Crystal  Functional  Remark  Estimated optical band gap Eg from the Tauc plot [eV]
amorphous Si0.53Al0.47O1.03N0.49  ML-r²SCAN with HSE06's shift  a learned potential made the glass; this method failed a lab check  5.39
amorphous Se46Sb38Si11Ta5  ML-r²SCAN with HSE06's shift  a learned potential made the glass; this method failed a lab check  0.95